TbLiTe2 (space group P-421m) was studied in ML-r²SCAN+rVV10 and r²SCAN, where its longitudinal g$_{max}$ equals 35 mV m/N.